Surrogate-model predictions

compound & symmetry & system & theory & result \\
\hline
HfZrO4 & Pc & 1NN complex of one Zn atom in place of a host Hf atom with substitutional Cd on the Hf site, an ordered alloy & ML-predicted HSE06 & complex binding energy, Cd_Hf(+1) + Zn_Hf(+1) → Cd_Hf–Zn_Hf(+2) 0.68 eV \\
WS2 & P63/mmc & +1 state of Cr in interstitial configuration, bulk 2H & ML-predicted r2SCAN & activation energy for migration 0.94 eV \\
ZrO2 & - & Sn_Zr with a neighbouring V_Zr in charge state -4, tetragonal & estimated r2SCAN & migration barrier 2.94 eV \\
cuprite (Cu2O) & - & I_O substitution next to Ta on the Cu site & estimated HSE06 & pair binding energy (I_O(+1) + Ta_Cu(+2) → I_O–Ta_Cu(+3)) -0.81 eV \\